Q: What does ML-HSE06 give for monoclinic NaAsPbF11 in P21?
A: The estimated energy band gap is 3.52 eV.

Q: What does ML-HSE06 give for tetragonal AlInGaAgTe4 in I-4?
A: The estimated energy band gap is 1.12 eV.

Task: estimate the ML-HSE06 result for trigonal Sc4InGaN2 in P-3m1.
Answer: estimated energy band gap 0.00 eV

Task: estimate the ML-HSEsol result for orthorhombic Al5As3S3 in Pmm2.
Answer: estimated energy band gap 2.31 eV

Task: estimate the ML-HSE06 result for AlCd2Ag11Ge4O16 in P-6.
Answer: estimated energy band gap 0.83 eV

Q: What does ML-HSE06 give for tetragonal LiYb(ZrO3)2 in P-4?
A: The estimated energy band gap is 4.68 eV.

Task: estimate the ML-HSE06 result for monoclinic SrGeN2 in C2/c.
Answer: estimated energy band gap 3.51 eV

Q: What does ML-HSE06 give for tetragonal Ir2C7F8 in P42/mmc?
A: The estimated energy band gap is 2.59 eV.